A fitted model's guesses for possibly hypothetical materials (not first-principles results).

- LiSrLaAs2 (P63mc): ML-r2SCAN+rVV10 shifted to the HSE06 gap real part of the refractive index for E ∥ c at 589 nm 3.73